Estimated by a model fitted to DFT

zinc-blende GaAs (F-43m), Lu on the Ga site beside F at an As site | surrogate HSE06 | association energy for F_As(+1) + Lu_Ga(0) → F_As–Lu_Ga(+1) 0.96 eV
hexagonal La2O3, interstitially diffusing Pd in charge state 0 | ML-predicted HSE06 | rate-limiting migration barrier 0.75 eV
InGaZnO4 (P2/m), complex of the Ta-on-Ga substitution and one Lu atom in place of a host In atom at nearest-neighbour separation, an ordered alloy | ML-estimated HSE06 | energy released by the reaction Lu_In(0) + Ta_Ga(+2) → Lu_In–Ta_Ga(+2) 0.14 eV
zinc-blende GaP (F-43m), H interstitial with Ag on the Ga sublattice as its nearest neighbour | ML-predicted HSE06 (remark: shallow levels aren't counted) | 0/-1 level relative to the VBM 0.36 eV